The following values are all machine-learning estimates of the named functional's results, rather than calculations or measurements. Some random noise has been added.

The relaxed work of adhesion obtained with ML-r2SCAN+rVV10 for a film of Bi(0001) on Fe2P-type Pd2Si(10-11) with 7.0 atoms/nm² of Cl at the interface (remark: this method has passed no lab check, and failed one on pairs that react) is 0.43 J/m².
System: the interface between Ag(111) and matlockite-type LaOBr(001) containing 8.2 atoms of S per square nanometre (remark: not checked against measurements); functional: ML-r2SCAN; separation energy per unit area (after relaxation, impurity kept on the side that minimizes the energy): 0.1 J/m².
With exchange and correlation described by ML-r2SCAN, the relaxed work of separation (impurity left on the energetically preferred surface) for the Ru(0001)/α-cristobalite-type SiO2(101) junction incorporating 0.42 ML of Al (remark: not checked against measurements) is about 0.1 J/m².
Note that the ML-r2SCAN impurity-modified work of separation for the Cu(001)/Fe2P-type Pd2Si(11-21) boundary decorated with 8.5e14 atoms/cm² of B (remark: not checked against measurements) is 1.9 J/m².
Next is the Bi(0001)/anti-rutile-type Ti2N(111) boundary decorated with 2.3e14 atoms/cm² of B (remark: not checked against measurements), where ML-r2SCAN puts the separation energy per unit area (after relaxation, impurity kept on the side that minimizes the energy) at 1.35 J/m².
In the case of Al(001) on MgB2(10-11) (aluminium diboride structure) with B at 1.12 monolayer coverage between them (remark: this method has passed no lab check, and failed one on pairs that react), the relaxed work of separation (impurity left on the energetically preferred surface) from ML-r2SCAN+rVV10 is about 2.5 J/m2.
In ML-r2SCAN+rVV10, the relaxed separation work associated with Re(0001) on rutile-type TiO2(101) with F at 12.0 atoms per nm² trapped beneath the film (remark: this method failed a lab check: a work of adhesion's change between two substrates) is 0.7 J/m2.
The value we adopt for the ML-r2SCAN relaxed adhesion energy (work per area to split the interface, minimized over which surface keeps the impurity) of rhenium diboride-type ReB2(10-10) coated with Cd(0001), with 1.0e15 B atoms per square centimetre at the boundary (remark: not checked against measurements) is 1.35 J/m².
The short answer is that the ML-r2SCAN+rVV10 interfacial work of separation (both surfaces relaxed, impurity retained by the one that binds it more strongly) for wurtzite-type GaN(10-10) covered first with 1.2e15 Cl atoms per square centimetre and then with Ta(110) (remark: this method failed its lab check) is about 0.58 J/m².
Next is an overlayer of In(101) on tetragonal zirconia-type HfO2(101) with 3.6 atoms/nm² of O at the buried interface (remark: not checked against measurements), where ML-r2SCAN puts the relaxed adhesion energy (work per area to split the interface, minimized over which surface keeps the impurity) at 1.19 J/m².
Q: What is the ML-r2SCAN+rVV10 relaxed separation energy per unit area for rhombohedral oxyfluoride-type YOF(0001) covered first with S at 12.9 atoms per nm² and then with Pd(001) (remark: this method failed a lab check: a work of adhesion's change between two substrates)? A: 0.3 J/m2.
For the Sc(0001)/spinel-type MgAl2O4(001) junction incorporating an amount of Cl equivalent to 0.40 ML (remark: not checked against measurements), the work of separation at the ML-r2SCAN level of theory is about 0.1 J/m².
